A neutral missing S atom in palladium sulfide (PdS) (space group P4_2/m) (S-rich) was studied in ML-r²SCAN+rVV10, where its formation energy E_f equals 3.02 eV.
A neutral missing Pb atom in lead zirconate (PbZrO3) (space group I4/m) (Pb-rich) was studied in ML-r2SCAN meta-GGA, where its formation energy E_f equals 4.83 eV.
A neutral missing Mo atom in GaMoN (space group P4/nmm) (Mo-rich) was studied in ML-r2SCAN meta-GGA, where its formation energy E_f equals 1.66 eV.
Within ML-r²SCAN+rVV10, a neutral missing O atom in orthorhombic Ni4Nb2O9 (space group Pbcn) (O-rich) is found to have a formation energy E_f of 4.81 eV.
Within ML-r2SCAN meta-GGA, a neutral missing N atom in MgBe2N2 (space group P-4m2) (N-rich) is found to have a formation energy E_f of 5.19 eV.
A neutral missing O atom in GdNi7O12 (space group Im-3) (O-rich) was studied in ML-r²SCAN+U, where its formation energy E_f equals 1.86 eV.
A neutral Pt vacancy in Ca8Ti3Ru2Pt9 (space group C2/m) (Pt-rich) was studied in ML-DFT-LDA, where its formation energy E_f equals 1.96 eV.
Within ML-r2SCAN meta-GGA, a neutral missing Ca atom in CaNi5As3 (space group Cmcm) (Ca-rich) is found to have a formation energy E_f of 3.17 eV.
A neutral missing Fe atom in Fe3Al4 (space group Ia-3d) (Fe-rich) was studied in ML-r2SCAN meta-GGA, where its formation energy E_f equals 1.17 eV.
A neutral missing Zn atom in ordered Hg0.25Zn0.75Se (space group Pmn2_1) (Zn-rich) was studied in ML-r²SCAN+rVV10, where its formation energy E_f equals 3.31 eV.
A neutral missing Rb atom in Rb2FeF5 (space group C2/c) (Rb-rich) was studied in ML-r²SCAN+U, where its formation energy E_f equals 6.25 eV.
Within ML-r2SCAN meta-GGA, a neutral missing N atom in Ga5N3S3 (space group Pmm2) (N-rich) is found to have a formation energy E_f of 3.07 eV.